| crystal | symmetry | case | method | remark | VBM depth below vacuum [eV] |
|---|---|---|---|---|---|
| CsClO4 | I-4, no. 82 | (210) slab, from the bulk band edges | ML-HSE06 | - | 8.95 |
| Mg2SnI6 (magnesium tin iodide) | R3m, no. 160 | (11-20) slab, from the bulk band edges | ML-r²SCAN+rVV10 | - | 5.94 |
| Si2B2O7 | P21/c, no. 14 | (100) slab, from the bulk band edges | ML-r²SCAN | - | 9.67 |
| RaVO2(MnO4) | P21/c, no. 14 | (001) slab, from the bulk band edges | ML-r²SCAN | - | 6.17 |
| Fe7Ga5Al19 | Pm | (20-1) surface, from the bulk band edges | ML-r²SCAN+rVV10 | - | 4.48 |
| SnWO4 (tin tungsten oxide) | Cmmm, no. 65 | (132) slab, from the bulk band edges | ML-r²SCAN+U | - | 5.57 |
| IrVO4 (iridium vanadium oxide) | P2/c, no. 13 | (010) slab, from the bulk band edges | ML-HSE06 | - | 6.66 |
| NdTaO4 (neodymium tantalum oxide) | C2/c, no. 15 | (010) slab, from the bulk band edges | ML-r²SCAN | 4f levels left out | 7.47 |
| AgGa3P2Se2 | P-4m2 | (114) surface, from the bulk band edges | ML-HSE06 | - | 5.60 |
| RuSi2 (ruthenium silicide) | P6222, no. 180 | (0001) slab, from the bulk band edges | ML-HSE06 | - | 4.27 |
| SrVO2(PO4) | P21/c, no. 14 | (101) slab, from the bulk band edges | ML-r²SCAN | - | 7.61 |
| Na2LiBeP4 (sodium lithium beryllium phosphide) | I4/m, no. 87 | (101) slab, from the bulk band edges | ML-r²SCAN | - | 3.68 |